Output of a DFT surrogate for known or invented materials (not simulated directly).

With ML-HSE06, we obtain for Tl2PtS4 (#227) a predicted E_gap of 0.00 eV.

Calculations on HoAgTe2 (#166) with ML-HSE06 (remark: 4f levels left out) yield a predicted E_gap of 1.43 eV.